Estimates, from a fitted model

props['PrRuAl$_4$Ge$_2$']['ML-estimated Debye θ'] = '375 K'